Machine-learning estimates, not calculations

| Crystal | Theory | Remark | Result |
|---|---|---|---|
| cubic AcH2(110)/orthorhombic Sr2SnS4(010) | surrogate r²SCAN+rVV10 | this method failed a lab check: work of separation | work of interfacial separation 1.75 J/m² |
| P4/mmm BaNb4O6(001) on Pnma SrNbO3(010) | surrogate r²SCAN+rVV10 | - | work of interfacial separation 2.77 J/m² |
| I41md NbP(101) on R-3m CuGaO2(11-20) | surrogate r²SCAN+rVV10 | this method failed a lab check: work of separation | work of interfacial separation 1.71 J/m² |
| F-43m ZnSe(110) on R-3m RbLaS2(10-11) | surrogate r²SCAN+rVV10 | - | work of interfacial separation 0.34 J/m² |
| tetragonal AgInS2(101)/tetragonal HgCdTe2(100) [zincblende (110)] | surrogate r²SCAN+rVV10 | - | work of interfacial separation 0.58 J/m² |
| Rh(111) deposited on rock salt-type BaO(001) | surrogate r²SCAN+rVV10 | this method failed a lab check: a work of adhesion's change between two substrates | work of separation (WoS) 1.13 J/m² |
| orthorhombic Na2PtO2(001)/tetragonal SrS2(001) | surrogate r²SCAN+rVV10 | - | work of interfacial separation 0.44 J/m² |
| fcc Cu(111)/antifluorite Rh2P(111) | surrogate r²SCAN+rVV10 | - | work of interfacial separation 2.73 J/m² |
| Fd-3m ScNi2(100) on Pm-3n Nb3Sn(100) | surrogate r²SCAN+rVV10 | - | work of interfacial separation 3.8 J/m² |
| tetragonal InGaAs2(100) [zincblende (110)]/tetragonal Cs2HgO2(001) | surrogate r²SCAN+rVV10 | - | work of interfacial separation 0.29 J/m² |
| CsCl-type TiTc(110)/tetragonal CuAlS2(110) | surrogate r²SCAN+rVV10 | this method failed a lab check: work of separation | work of interfacial separation 2.32 J/m² |
| tetragonal NbP(101)/orthorhombic ZnCl2(110) | surrogate r²SCAN+rVV10 | this method failed a lab check: work of separation | work of interfacial separation 1.23 J/m² |
| P63/mmc K3Sb(10-10) on 6H SiC(0001)B | surrogate r²SCAN+rVV10 | - | work of interfacial separation 1.96 J/m² |
| MgCu2-type ScNi2(100)/fcc Cu(111) | surrogate r²SCAN+rVV10 | - | work of interfacial separation 3.49 J/m² |
| cubic CoAl2O4(100)/monoclinic Pb2O3(10-1) | surrogate r²SCAN+rVV10 | - | work of interfacial separation 1.44 J/m² |
| cubic NiAl(110)/cubic CrN(100) | surrogate r²SCAN+rVV10 | this method failed a lab check: work of separation | work of interfacial separation 1.74 J/m² |
| Pm-3m ThTe(110) on Fm-3m KF(100) | surrogate r²SCAN+rVV10 | this method failed a lab check: work of separation | work of interfacial separation 0.62 J/m² |
| cubic KCl(110)/monoclinic HgCdO2(100) | surrogate r²SCAN+rVV10 | - | work of interfacial separation 0.62 J/m² |
| cubic YZn(110)/wurtzite-derived Zn2PN3(100) | surrogate r²SCAN+rVV10 | this method failed a lab check: work of separation | work of interfacial separation 1.86 J/m² |
| cubic Laves phase YRh2(111)/B2 NdHg(100) | surrogate r²SCAN+rVV10 | - | work of interfacial separation 3.3 J/m² |
| cubic NbO(100)/cubic LiBr(110) | surrogate r²SCAN+rVV10 | this method failed a lab check: work of separation | work of interfacial separation 0.67 J/m² |
| orthorhombic MoP2(021)/hexagonal Ti(0001) | surrogate r²SCAN+rVV10 | - | work of interfacial separation 4.19 J/m² |
| cubic V3Sb(110)/tetragonal CdSnAs2(110) | surrogate r²SCAN+rVV10 | this method failed a lab check: work of separation | work of interfacial separation 3.43 J/m² |
| cubic PtSn2(110)/trigonal Ta2C(0001) | surrogate r²SCAN+rVV10 | - | work of interfacial separation 3.08 J/m² |
| monoclinic Ta2Se3(10-1)/hexagonal YSi2(11-20) | surrogate r²SCAN+rVV10 | - | work of interfacial separation 0.54 J/m² |
| cubic ScSb(100)/cubic C(100) | surrogate r²SCAN+rVV10 | this method failed a lab check: work of separation | work of interfacial separation 2.85 J/m² |
| hexagonal Hf2S(10-10)/tetragonal NbAs(101) | surrogate r²SCAN+rVV10 | - | work of interfacial separation 3.21 J/m² |
| pyrite CuS2(100)/monoclinic Ni3Sn4(100) | surrogate r²SCAN+rVV10 | - | work of interfacial separation 1.83 J/m² |
| tetragonal Zr5Te4(100)/orthorhombic ZrSi(010) | surrogate r²SCAN+rVV10 | - | work of interfacial separation 1.06 J/m² |
| Fd-3m LaMg2(110) on P63/mmc Dy(0001) | surrogate r²SCAN+rVV10 | - | work of interfacial separation 1.93 J/m² |
| tetragonal Co2B(110)/tetragonal K2PdCl4(100) | surrogate r²SCAN+rVV10 | this method failed a lab check: work of separation | work of interfacial separation 1.08 J/m² |
| P4/mmm MnIr(112) on P63/mmc K3Sb(0001) | surrogate r²SCAN+rVV10 | this method failed a lab check: work of separation | work of interfacial separation 1.27 J/m² |